Output of a DFT surrogate (not simulated directly):

When a film of TaTl on ZrO2 is calculated with ML-DFT (r2SCAN) (remark: a learned potential made the glass), the unrelaxed work of separation is 0.61 J/m².
We ran ML-DFT (r2SCAN) on a film of crystalline Hf3MoC4 on ZrO2 (remark: a learned potential made the glass) and found that its unrelaxed work of separation is 2.22 J/m².
We ran ML-DFT (r2SCAN) on a film of RuMg on ZrO2 (remark: a learned potential made the glass) and found that its unrelaxed work of separation is 2.32 J/m².
When CaCo on amorphous HfSiO4 with 2 O/nm² between them is calculated with ML-DFT (r2SCAN) (remark: a learned potential made the glass), the unrelaxed work of separation is 2.16 J/m².
When a film of Mo3Zn on HfSiO4, with 2 O/nm² at the interface is calculated with ML-DFT (r2SCAN) (remark: a learned potential made the glass), the unrelaxed work of separation is 1.41 J/m².
When a film of crystalline MoCoC2 on Al2O3, with 4.5 O/nm² at the interface is calculated with ML-DFT (r2SCAN) (remark: a learned potential made the glass), the unrelaxed work of separation is 2.04 J/m².
We ran ML-DFT (r2SCAN) on a film of Lu3Ni on SiO2 (remark: a learned potential made the glass) and found that its unrelaxed work of separation is 3.24 J/m².
We ran ML-DFT (r2SCAN) on a film of largely disordered AgRe on ZrO2 (remark: a learned potential made the glass) and found that its unrelaxed work of separation is 0.96 J/m².
When a film of Ag3Al on ZrO2 is calculated with ML-DFT (r2SCAN) (remark: a learned potential made the glass), the unrelaxed work of separation is 1.16 J/m².
We ran ML-DFT (r2SCAN) on a film of Tl3Co on HfSiO4 (remark: a learned potential made the glass) and found that its unrelaxed work of separation is 0.27 J/m².
When a film of Rh3W on HfO2, with 7 O/nm² at the interface is calculated with ML-DFT (r2SCAN) (remark: a learned potential made the glass), the unrelaxed work of separation is 2.36 J/m².
We ran ML-DFT (r2SCAN) on a film of crystalline MoTaN2 on HfO2, with 7 O/nm² at the interface (remark: a learned potential made the glass) and found that its unrelaxed work of separation is 4.23 J/m².
We ran ML-DFT (r2SCAN) on a film of Re3Al on Al2O3 (remark: a learned potential made the glass) and found that its unrelaxed work of separation is 2.05 J/m².
When crystalline TaZrC2 on amorphous ZrO2 with 4.5 O/nm² between them is calculated with ML-DFT (r2SCAN) (remark: a learned potential made the glass), the unrelaxed work of separation is 3.70 J/m².
We ran ML-DFT (r2SCAN) on a film of crystalline TaWN2 on ZrO2 (remark: a learned potential made the glass) and found that its unrelaxed work of separation is 1.37 J/m².
When a film of crystalline Ru3Nb on Al2O3 is calculated with ML-DFT (r2SCAN) (remark: a learned potential made the glass), the unrelaxed work of separation is 2.31 J/m².
We ran ML-DFT (r2SCAN) on a film of Ta3Ti on SiO2 (remark: a learned potential made the glass) and found that its unrelaxed work of separation is 2.92 J/m².
We ran ML-DFT (r2SCAN) on a film of RuSn on Al2O3, with 4.5 O/nm² at the interface (remark: a learned potential made the glass) and found that its unrelaxed work of separation is 1.82 J/m².
When a film of IrMg on ZrO2 is calculated with ML-DFT (r2SCAN) (remark: a learned potential made the glass), the unrelaxed work of separation is 2.78 J/m².
When a film of Ca3Sc on HfSiO4 is calculated with ML-DFT (r2SCAN) (remark: a learned potential made the glass), the unrelaxed work of separation is 3.02 J/m².
When a film of crystalline WN on SiO2 is calculated with ML-DFT (r2SCAN) (remark: a learned potential made the glass), the unrelaxed work of separation is 1.08 J/m².
When a film of MnSb on Al2O3, with 4.5 O/nm² at the interface is calculated with ML-DFT (r2SCAN) (remark: a learned potential made the glass), the unrelaxed work of separation is 1.62 J/m².
We ran ML-DFT (r2SCAN) on a film of crystalline NbWC2 on ZrO2, with 4.5 O/nm² at the interface (remark: a learned potential made the glass) and found that its unrelaxed work of separation is 3.08 J/m².
When crystalline Hf3TaN4 on amorphous HfO2 with 4.5 O/nm² between them is calculated with ML-DFT (r2SCAN) (remark: a learned potential made the glass), the unrelaxed work of separation is 5.43 J/m².